crystal & symmetry & functional & εs \\
\hline
Ca1 F6 Sn1 & R-3, #148 & ML-r2SCAN+U and HSE06 & 4.80 \\
Na3V5O14 & P31m & ML-r2SCAN & 25.1 \\